Compound & Method & Interface energy [J/m²] \\
\hline
CoAl/β-Ga$_2$O$_3$ (010) & ML-r2SCAN & 0.37 \\
ZrSi$_2$/AlGaN$_2$ (10$\bar{1}$0) & ML-r2SCAN & 0.87 \\
YPt$_3$/AlGaAs$_2$ (001) & ML-r2SCAN & 0.22 \\
PtGe/AlGaN$_2$ (0001) & ML-r2SCAN & 1.38 \\